{"compound": "Nd4Sc3Ga9Cu2Ni3Ru3", "space_group": "P1", "method": "ML-r2SCAN meta-GGA", "bare plasma frequency ω_pl [eV]": 2.46}
{"compound": "Ag4Zn4Al", "space_group": "I4/mmm", "method": "ML-r2SCAN meta-GGA", "room-temperature resistivity [μΩ·cm]": 6.3}